Properties predicted by machine learning for materials that may not exist (not simulated directly)

K2Zn3Te4O12 in C2/c, #15 was studied in ML-r²SCAN, where its me* equals 3.1 m_0.
Within ML-r²SCAN+U, CoSb2O3Br2 in P-1, #2 is found to have a me* of 1.43 m_0.
PbZn4V2Mg2O12 in P-31m, #162 was studied in ML-r²SCAN, where its me* equals 3.7 m_0.
Within ML-r²SCAN+rVV10, SnGaF3 in Cmc2_1, #36 is found to have a me* of 0.77 m_0.
Within ML-r²SCAN+rVV10, Ca2I3Br in P-3m1 is found to have a me* of 0.85 m_0.
Within ML-r²SCAN, C12H28BrN in P1, #1 is found to have a me* of 1.23 m_0.
Within ML-r²SCAN+U, CaMnO4Se in R-3, #148 is found to have a me* of 2.71 m_0.
Within ML-r²SCAN+rVV10, RaScAgS3 in I4122 is found to have a me* of 0.90 m_0.
MnRbF4 in P2_1/c, #14 was studied in ML-r²SCAN+U, where its me* equals 6.1 m_0.
Within ML-r²SCAN, iridium(IV) sulfide (IrS2) in Pnma, #62 is found to have a me* of 1.28 m_0.
Within ML-r²SCAN+rVV10, H14PbN16O6 in P21/m is found to have a me* of 4.8 m_0.
KSi4Ni4Ag7O16 in Cm, #8 was studied in ML-r²SCAN, without spin-orbit coupling, over all directions, where its me* equals 0.56 m_0.
Within ML-r²SCAN+rVV10, Pd8BeMn7I42Br6 in P1, #1 is found to have a me* of 2.13 m_0.
Within ML-r²SCAN, ZrNa4Si6O16 in P4/mmm, #123 is found to have a me* of 0.56 m_0.
TcSn2TePb2O12 in P-31c, #163 was studied in ML-r²SCAN, where its me* equals 5.0 m_0.
Within ML-r²SCAN+rVV10, C22H28I2N4O2PtS2 in P-1, #2 is found to have a me* of 6.1 m_0.
Re2O3Cl7 in P2_1/c, #14 was studied in ML-r²SCAN, without spin-orbit coupling, over all directions, where its me* equals 25.7 m_0.
C18H32Y8O2 in P-1 was studied in ML-r²SCAN+rVV10, where its me* equals 3.3 m_0.
C6H8Cl2BrN2 in C2/m, #12 was studied in ML-r²SCAN+rVV10, where its me* equals 4.6 m_0.
AgAsO2 in Fm-3m, #225 was studied in ML-r²SCAN+rVV10, where its me* equals 0.58 m_0.
Within ML-r²SCAN, In2TiF6 in P-3m1 is found to have a me* of 15.5 m_0.
Ac3Na3SiGe3Te13 in Cm, #8 was studied in ML-r²SCAN+rVV10, where its me* equals 0.61 m_0.
Within ML-r²SCAN+U, LaBi3Cr4O12 in P422 is found to have a me* of 1.01 m_0.
TiMgN2 in Cm, #8 was studied in ML-r²SCAN, where its me* equals 0.57 m_0.